# Properties predicted by machine learning for known or invented materials

Within ML-DFT-r2SCAN, ZrTaSn (space group No. 129) is found to have a R(450 nm) of 48.5 %. Within ML-DFT-r2SCAN, CuNiP4Ir3Pd3 (space group Cmc21) is found to have a R(450 nm) of 46.3 %. Within ML-r2SCAN+rVV10, Ca<sub>2</sub>AlBiAs (space group No. 11) is found to have a R(450 nm) of 37.6 %. Within ML-DFT-r2SCAN, Th<sub>5</sub>Pd<sub>2</sub>Au (space group No. 140) is found to have a R(450 nm) of 63.8 %. Within ML-DFT-r2SCAN, YCu<sub>12</sub> (space group No. 139) is found to have a R(450 nm) of 56.6 %. Within ML-DFT-r2SCAN, BaPd<sub>2</sub>Al<sub>10</sub> (space group No. 63) is found to have a R(450 nm) of 68.0 %. Within ML-DFT-r2SCAN, AgZr<sub>2</sub>P<sub>3</sub> (space group No. 71) is found to have a R(450 nm) of 44.8 %. La<sub>3</sub>Ni<sub>2</sub>In<sub>7</sub> (space group No. 65) was studied in ML-DFT-r2SCAN, where its R(450 nm) equals 49.1 %. MgV<sub>3</sub>Ru<sub>2</sub> (space group No. 123) was studied in ML-DFT-r2SCAN, where its R(450 nm) equals 60.0 %. Within ML-DFT-r2SCAN, Ca2ScPt4Si3 (space group P-4m2) is found to have a R(450 nm) of 40.9 %. CeCo2N2 (space group I4/mmm) was studied in ML-DFT-r2SCAN, where its R(450 nm) equals 47.5 %. Within ML-DFT-r2SCAN, Ca3Co4Sn13 (space group Pm-3n) is found to have a R(450 nm) of 58.9 %. Within ML-DFT-r2SCAN, MgHf<sub>2</sub>P<sub>3</sub> (space group No. 164) is found to have a R(450 nm) of 38.5 %. Within ML-DFT-r2SCAN, Sc<sub>4</sub>Ru<sub>2</sub>ZnSn (space group No. 47) is found to have a R(450 nm) of 47.3 %. AgP<sub>3</sub> (space group No. 166) was studied in ML-r2SCAN+rVV10, where its R(450 nm) equals 41.1 %. Sr<sub>2</sub>PtNi<sub>3</sub> (space group No. 40) was studied in ML-DFT-r2SCAN, where its R(450 nm) equals 48.6 %.